ScNiOSe2 (space group C2/m), (001) surface | ML-r²SCAN | surface energy per unit area: 0.2 J m⁻²